Machine-learning estimates, not calculations

* polar orthorhombic HfO2, Bi_i diffusion, q=-1: ML-predicted DFT-r2SCAN migration barrier 1.04 eV
* 4H-SiC, As-Lu pair (As_Si–Lu_Si): estimated DFT-HSE06 E_bind (positive if bound) for Fermi level at the conduction band minimum 0.45 eV